Estimated by a model fitted to DFT

ML-estimated HSE06 predicts that Sb substituting for Ti in the first coordination shell of one Ga atom in place of a host O atom in anatase TiO2 (remark: shallow levels aren't counted) has a transition level above valence band (+6/+4) of 2.07 eV.

ML-estimated HSE06 predicts that Ca occupying one Al site adjacent to one N atom in an interstitial position in alpha-Al2O3 (R-3c) (remark: shallow levels aren't counted) has a (-1/-2) level measured from the valence band maximum of 4.28 eV.

ML-predicted HSE06 predicts that an interstitial Na atom next to the Ga_F substitutional defect in cubic CaF2 (remark: shallow levels aren't counted) has a transition level above valence band (+1/0) of 5.03 eV.

surrogate HSE06 gives the C_Ga-Zr_Ga pair in wurtzite GaN (remark: shallow levels aren't counted) a transition level above valence band (+2/+1) of 2.67 eV.